- KSnTlO4 in P4322, (001) surface plane: ML-r²SCAN+rVV10 ionization energy 4.8 eV
- Ba3GeO4 in R3m: ML-DFT-r2SCAN static dielectric constant 19
- ML GaSe/Y(0001) interface: ML-r²SCAN+rVV10 unrelaxed work of separation 4.7 J/m²
- Pb(111)/Ta3N5(110) (pseudobrookite structure) interface: ML-r²SCAN+rVV10 with HSE06 band edges electron barrier 0.3 eV
- Sn4RuAg in F-43m: ML-r²SCAN+rVV10 shear modulus 29 GPa
- ScFeBi2Mo2O11 in Pc: ML-HSE06, on the structure from r²SCAN+U electronic permittivity 6.1
- cubic Pd(111)/cubic InAs(110): ML-r²SCAN+rVV10 with HSE06 band edges (remark: this method failed a lab check) electron barrier -0.4 eV
- YZn3/InGaAs2(001) interface: ML-DFT-r2SCAN interface energy -0.2 J/m²
- H2HfTe3 in C2/m: ML-r²SCAN+rVV10 hole mass 0.5 m_e
- erbium oxysulphide (Er2O2S) in P-3m1, (0001) surface plane, from the bulk band edges: ML-DFT-HSE06 (remark: 4f levels left out) ionization energy 6.0 eV
- Hf2Au/AlGaN2(0001) interface: ML-DFT-r2SCAN interface energy -0.1 J/m²
- MgAl4Re4 in I4/mmm: ML-DFT-r2SCAN formation energy -0.1 eV per atom
- AcHf6Pd16 in I4/m: ML-DFT-r2SCAN plasma frequency 3.0 eV
- ZrNi2SiP in P4/nmm, (001) surface: ML-DFT-r2SCAN adsorption energy of H2O by r2SCAN -0.7 eV
- amorphous Sb55S26Se19: ML-r²SCAN with HSE06's shift (remark: a learned potential made the glass; this method failed a lab check) estimated Tauc gap 0.8 eV
- Ca2Pt2Ni in Immm: ML-DFT-r2SCAN estimated band gap 0.0 eV
- Ni(001) on Y2O3(110) (bixbyite structure): ML-r²SCAN+rVV10 with HSE06 band edges electron barrier 2.3 eV
- R-3 Y6WO12(11-20) on P63/mmc Hf(0001), fit 2: ML-r²SCAN+rVV10 (remark: this method failed a lab check) work of separation 2.0 J/m²
- two-layer Co(OH)2 slab: ML-r²SCAN+rVV10 (remark: this method failed a lab check) work of separation 0.62 J/m²
- CsLu2AgTeSe3 in P3m1, neutral Te vacancy, Te-rich: ML-r²SCAN+rVV10 formation energy 2.0 eV
- cadmium aluminum selenide (CdAl2Se4) in R-3m: ML-r²SCAN+rVV10 mean linear thermal expansion at 300 K 9 ppm/K
- monoclinic Cu6Sn5(001) on an orthorhombic Sr2Ta2O7(010) substrate: ML-r²SCAN+rVV10 (remark: this method failed a lab check) work of separation 0.6 J/m²
- Si0.03125Ge0.96875/Ge on Si0.5Ge0.5(110): ML-HSE06+SOC (remark: this method failed a lab check) hole barrier from the first layer into the second 0.0 eV
- non-crystalline Nb–Ti–O (24.8 at.% Nb, 4.4 at.% Ti and 70.8 at.% O): ML-r²SCAN with HSE06's shift (remark: a learned potential made the glass; this method failed a lab check) estimated Tauc gap 4.1 eV